Machine-learning estimates, not calculations

YbIn(100) (Pm-3m)/V(111) (Im-3m); ML-estimated r2SCAN+rVV10; work of interfacial separation 3.37 J/m^2
TaN(10-10) (P-6m2)/LaSF(001) (P4/nmm); ML-estimated r2SCAN+rVV10 (remark: this method failed a lab check: work of separation); work of interfacial separation 0.49 J/m^2
CuZn(110) on Al-ended AlB2(0001) (aluminium diboride structure); ML-estimated r2SCAN+rVV10 (remark: this method has passed no lab check, and failed one on pairs that react); work of separation (WoS) 2.58 J/m^2
Tm(0001) (P6_3/mmc)/CrO2(100) (P4_2/mnm); ML-estimated r2SCAN+rVV10; work of interfacial separation 5.15 J/m^2